Approximate values: calculated results with some random noise added.

The table lists the approximate HSE06 binding energy (positive if they attract) (between neutral defects) for Zn incorporated on the Al sublattice complexed with C incorporated on the N sublattice in AlN as 1.1 eV.
The approximate HSE06 functional places the binding energy (positive if they attract) (between neutral defects) for C incorporated on the Si sublattice complexed with C incorporated on the Si sublattice in low quartz (SiO₂) (remark: C_Si–C_Si(0) may not be converged) at about -0.07 eV.
Within the approximate HSE06 approximation, the binding energy (positive if they attract) (between neutral defects) for Mg incorporated on the Zn sublattice complexed with Cl incorporated on the O sublattice in ZnO takes the value -0.47 eV.
Question: For Zr incorporated on the Al sublattice complexed with Ti incorporated on the Al sublattice in AlN, what is the binding energy (positive if they attract) (between neutral defects) in approximate HSE06? Answer: about 0.67 eV.
If approximate HSE06 is used for Ca on Zr's site next to Sc on Zr's site in monoclinic ZrO2 (P21/c) (remark: the host may rearrange around Ca_Zr–Sc_Zr(0); the host may rearrange around Ca_Zr(0)), the resulting binding energy (positive if they attract) (between neutral defects) is about 0.99 eV.
Checked the approximate HSE06 binding energy (positive if they attract) (between neutral defects) for a W vacancy defect complexed with Re incorporated on the W sublattice in 2H-WS₂ (P6₃/mmc) (remark: the donor level of Re_W is probably too deep) and got about 0.81 eV.
The entry for Cl on O's site next to Cu on Zn's site in wurtzite ZnO (P63mc) records the approximate HSE06 binding energy (positive if they attract) (between neutral defects) as about 0.51 eV.
What does approximate HSE06 give for the binding energy (positive if they attract) (between neutral defects) of Al on Y's site next to interstitial O in cubic Y2O3 (Ia-3)? about 1.16 eV.
If you need the binding energy (positive if they attract) (between neutral defects) for Sc incorporated on the Zr sublattice complexed with Al incorporated on the Zr sublattice in m-ZrO₂ (remark: the host may rearrange around Al_Zr–Sc_Zr(0)), approximate HSE06 gives 1.54 eV.
